Y4ZrSb5 (#139) by ML-r²SCAN+rVV10 → plasma energy 2.81 eV
SrCuP2O7 (010) surface (#2), from the bulk band edges by ML-hybrid DFT (HSE06) → valence band maximum below the vacuum level 8.10 eV
baryte-structured BaSO4 (001) with a Mo (110) overlayer by ML-r²SCAN+rVV10 (remark: this method failed a lab check) → work of interfacial separation per unit area 0.62 J/m²
ZnInPSe (110) surface (#115) by ML-r²SCAN+rVV10 → E_surf 0.69 J/m²
Y3CoO6 (110) surface (#36), from the bulk band edges by ML-hybrid DFT (HSE06) → valence band maximum below the vacuum level 5.79 eV
cubic TiC (100) on top of rhombohedral Sb (0001) by ML-r²SCAN+rVV10 (remark: this method failed a lab check) → interface separation energy 0.64 J/m²
TeO3 (R-3c), As on Te's site by ML-hybrid DFT (HSE06) (remark: further charges may be stable) → acceptor level (0/-) above Ev 1.02 eV
SnHfO4 (#63), oxygen vacancy (V(O)) by ML-DD-RSH-CAM (remark: further charges may be stable) → donor level (+/0) above Ev 3.43 eV
P (#64), dilute U solute by ML-r²SCAN+rVV10 → enthalpy of solution from the pure element -0.09 eV
CdS/AlSb0.625As0.375 heterostructure on AlSb(001) by ML-HSE06 + spin-orbit coupling (remark: this method failed a lab check) → valence band discontinuity ΔEv (positive if higher in the first layer) -1.37 eV
K3ScS3 (#12) by ML-DFT (r2SCAN) → isotope-pure κph at room temperature, averaged over directions (BTE, r2SCAN) 0.88 W/mK
PbPdTeO6 (0001) surface (#163) by an ML model of the study of adsorption in HSE06+D4 (starting from r²SCAN's structures) → HSE06-D4 adsorption energy of NH3 -1.05 eV
MgCu6Te8Pd2 (P-3m1) by ML-DFT (r2SCAN) → formation energy -0.20 eV atom⁻¹
GaN channel with a Si0.9Sc0.1O1.95 dielectric by ML-r²SCAN with hybrid band edges (remark: a learned potential made the glass; this method failed a lab check) → conduction band offset (CBO, barrier for electrons) 4.01 eV
Rh12Co2As7 (0001) surface (#148) by ML-DFT (r2SCAN) → WF 4.67 eV
K4PaMnAg4Se8 (11-1) surface (#1) by ML-DFT (r2SCAN) → E_surf 0.28 J/m²
crystalline W3Pt on top of Al2O3 by ML-DFT (r2SCAN) (remark: a learned potential made the glass; this method failed a lab check) → effective work function 4.62 eV
Li3BS3 (Pnma), Cr on Li's site by ML-r²SCAN with HSE06 band edges (remark: further charges may be stable) → acceptor level (0/-) above Ev 3.77 eV
SnO2-In2O3-ZrO2 glass (17.4 mol% ZrO2 and 16.3 mol% In2O3, balance SnO2) by ML-r²SCAN+rVV10 (remark: a learned potential made the glass) → elastic modulus (E) 124 GPa
GaAl7N8 (#8) by ML-r²SCAN+rVV10 → modulus of rigidity 132 GPa
fcc Pd (110)/cubic AgBr (100) stack by ML-r²SCAN+rVV10 with HSE06 band edges (remark: this method failed a lab check) → n-type SBH 1.01 eV
POxNy glass (N/(N+O) = 0.32) by ML-r²SCAN+rVV10 (remark: a learned potential made the glass) → mass density ρm 2.70 g/cm³
Ti5GeIr2 (I4/mcm), (112) surface by ML-DFT (r2SCAN) → WF 3.60 eV
ZnS (001) with a TiPt3 overlayer by ML-r²SCAN with HSE06 band edges (remark: this method failed a lab check) → n-type SBH 1.33 eV